Estimates for ideal, clean interfaces

At the ML-estimated r2SCAN+rVV10 level, the hexagonal Ti2GaN(10-10)/cubic InAs(110) interface (remark: this method failed a lab check: work of separation) shows a work of separation per unit area of 1.02 J/m2.

At the ML-estimated r2SCAN+rVV10 level, the hexagonal Zn(0001)/cubic YbHg(111) interface shows a work of separation per unit area of 1.58 J/m2.

At the ML-estimated r2SCAN+rVV10 level, the orthorhombic PtGe2(010)/tetragonal Ca4Sb2O(001) interface (remark: this method failed a lab check: work of separation) shows a work of separation per unit area of 0.94 J/m2.

According to ML-estimated r2SCAN+rVV10, Pm-3m SrTiO3(100) on Cmcm DyCl3(001) has a work of separation per unit area of 0.39 J/m2.

At the ML-estimated r2SCAN+rVV10 level, I4/mmm K2MgH4(001) on P63/mmc BaAgP(10-10) shows a work of separation per unit area of 0.51 J/m2.

According to ML-estimated r2SCAN+rVV10, I-4 Ni3P(100) on P4/mmm NbIr(110) has a work of separation per unit area of 4.46 J/m2.

At the ML-estimated r2SCAN+rVV10 level, Fd-3m LaRh2(100) on Pm-3n V3Ge(100) shows a work of separation per unit area of 4.17 J/m2.

According to ML-estimated r2SCAN+rVV10, the CoAl(110)/YAlO3(001) interface (remark: this method failed a lab check: a work of adhesion's change between two substrates) has an interface separation energy of 1.51 J/m2.

According to ML-estimated r2SCAN+rVV10, Cmcm YSi(010) on P-4m2 Ga2AsP(100) [zincblende (110)] (remark: this method failed a lab check: work of separation) has a work of separation per unit area of 1.57 J/m2.

According to ML-estimated r2SCAN+rVV10, the CuZn(110)/rutile-type GeO2(101) interface (remark: this method failed a lab check: a work of adhesion's change between two substrates) has an interface separation energy of 1.53 J/m2.

At the ML-estimated r2SCAN+rVV10 level, Pm-3m TiTc(100) on Fd-3m LaMg2(100) shows a work of separation per unit area of 3.37 J/m2.

According to ML-estimated r2SCAN+rVV10, Fm-3m HfN(100) on Pnma NiGe(101) has a work of separation per unit area of 2.8 J/m2.

According to ML-estimated r2SCAN+rVV10, Fd-3m C(110) on Immm Rb2PtS2(011) has a work of separation per unit area of 0.64 J/m2.

According to ML-estimated r2SCAN+rVV10, the tetragonal CuAl2(110)/orthorhombic BeO2H2(101) interface (remark: this method failed a lab check: work of separation) has a work of separation per unit area of 0.96 J/m2.

At the ML-estimated r2SCAN+rVV10 level, the tetragonal V3B2(110)/tetragonal FePt(101) interface shows a work of separation per unit area of 4.82 J/m2.

According to ML-estimated r2SCAN+rVV10, the orthorhombic NiSb2(110)/hexagonal WC(10-10) interface has a work of separation per unit area of 2.66 J/m2.

According to ML-estimated r2SCAN+rVV10, the cubic NdSb(100)/hexagonal Ti3SiC2(10-12) interface has a work of separation per unit area of 1.56 J/m2.

At the ML-estimated r2SCAN+rVV10 level, the hexagonal Re(10-10)/monoclinic As2S3(010) interface (remark: this method failed a lab check: work of separation) shows a work of separation per unit area of 2.5 J/m2.

At the ML-estimated r2SCAN+rVV10 level, the monoclinic GdTaO4(010)/rhombohedral RbTmS2(0001) interface shows a work of separation per unit area of 0.29 J/m2.

According to ML-estimated r2SCAN+rVV10, the hexagonal GaS(0001)/cubic BP(111)B interface has a work of separation per unit area of 0.24 J/m2.

At the ML-estimated r2SCAN+rVV10 level, the orthorhombic Cu3Al(021)/tetragonal Nb4N5(100) interface shows a work of separation per unit area of 2.13 J/m2.

According to ML-estimated r2SCAN+rVV10, the orthorhombic Ga(001)/hexagonal MoP(0001) interface has a work of separation per unit area of 3.97 J/m2.

According to ML-estimated r2SCAN+rVV10, the hexagonal CoSn(20-21)/orthorhombic CuTe(001) interface has a work of separation per unit area of 0.73 J/m2.

At the ML-estimated r2SCAN+rVV10 level, the orthorhombic LaLuO3(100)/orthorhombic Bi2Al4O9(100) interface shows a work of separation per unit area of 0.52 J/m2.

According to ML-estimated r2SCAN+rVV10, I4/mcm Ir3Si(101) on Pmn21 WTe2(001) has a work of separation per unit area of 1.28 J/m2.

At the ML-estimated r2SCAN+rVV10 level, the monoclinic CuAl(10-1)/cubic Al(100) interface shows a work of separation per unit area of 2.15 J/m2.

At the ML-estimated r2SCAN+rVV10 level, the hexagonal Tl(0001)/cubic ZrB12(110) interface shows a work of separation per unit area of 1.52 J/m2.

According to ML-estimated r2SCAN+rVV10, the cubic Ac(111)/cubic GaAs(111)B interface (remark: this method failed a lab check: work of separation) has a work of separation per unit area of 2.24 J/m2.

According to ML-estimated r2SCAN+rVV10, Pnma Ru2Si(010) on P63/mmc AlTi4N3(0001) has a work of separation per unit area of 5.63 J/m2.

According to ML-estimated r2SCAN+rVV10, the hexagonal MnTe(0001)/rhombohedral MoS2(0001) interface has a work of separation per unit area of 0.22 J/m2.

At the ML-estimated r2SCAN+rVV10 level, the cubic Si(111)/orthorhombic AgCuS(001) interface shows a work of separation per unit area of 2.19 J/m2.

According to ML-estimated r2SCAN+rVV10, the cubic ZnAl2S4(110)/tetragonal BaSrTi2O6(100) [perovskite (110)] interface has a work of separation per unit area of 0.68 J/m2.